Surrogate-model predictions

## ferroelectric orthorhombic HfO<sub>2</sub>, N-N pair (N<sub>O</sub>–N<sub>O</sub>)
ML-HSE06 results
remark: shallow levels aren't counted
transition level below conduction band (+2/+1): 3.59 eV

## SiC (P6<sub>3</sub>mc, #186), Hf–vacancy pair moving on the Si sublattice, 4H, q = 0
ML-predicted r²SCAN results
migration barrier: 5.07 eV